compound; method; remark; result
1L-h-BN/HfSiS interface; ML-r²SCAN+rVV10 with HSE06 band edges; this method failed a lab check; Schottky barrier to the conduction band 3.63 eV
AlGaN2(0001)/Ni2Si interface; ML-DFT-r2SCAN; -; interfacial energy 1.99 J m⁻²